Estimates, from a fitted model

Table. ML-estimated bandgap [electron volts].
Pr(CuTe)3, 0.51
Ho3CuSnS7, 2.17
Cs4NaMoNO4, 2.64
indium gallium mercury selenide (In1.7Ga0.3HgSe4), 1.48
sodium ruthenium oxide (NaRuO3), 0.15
LiSbS0.16Se1.84 (C2/c, no. 15), 0.91
Ca2Lu0.6Gd0.4SbO6 (Fm-3m, no. 225), 4.47
SO3.3N0.7, 3.81
Ba4As3S8Br, 2.32
Cs2EuSnS4 (I-42m), 2.14
Cd3Bi2(SBr4)2, 2.65
Gd6Ge4Se17, 1.46
copper silver iodide (Cu0.15Ag0.85I), 2.77
holmium chromium selenide (Ho3Cr5Se12), 0.68
Cu4Pb(SiSe3)2, 1.46
Mg0.68Ni0.32O, 4.40